Machine-learning estimates, not calculations

| formula | symmetry | system | theory | remark | transition level ε(+2/+1) measured down from the CBM [eV] |
|---|---|---|---|---|---|
| 4H-SiC | P63mc | Cl on Si's site next to interstitial H | ML-estimated hybrid DFT (HSE06) | shallow levels aren't counted | 1.71 |